Estimates for ideal, clean interfaces

crystal, functional, remark, interface separation energy [J m-2]
trigonal CaCd2Sb2(0001)/cubic LiI(111) stack, estimated r2SCAN+rVV10, -, 0.4
cubic Co2MnSi(110)/cubic MgPd(111) stack, estimated r2SCAN+rVV10, -, 2.96
Fm-3m VH2(110) on R-3m RbDyS2(10-14), estimated r2SCAN+rVV10, this method failed a lab check: work of separation, 1.3
cubic Rb2Se(111)/CrVO4-type InVO4(010) stack, estimated r2SCAN+rVV10, -, 0.48
cubic CsBr(100)/cubic LiBr(100) stack, estimated r2SCAN+rVV10, -, 0.16
tetragonal Ni2B(211)/cubic VN(100) stack, estimated r2SCAN+rVV10, -, 2.44
cubic YMg(100)/orthorhombic Bi2S3(100) stack, estimated r2SCAN+rVV10, this method failed a lab check: work of separation, 3.62
hexagonal BeO(11-20)/trigonal CaMg2Sb2(10-11) stack, estimated r2SCAN+rVV10, -, 0.38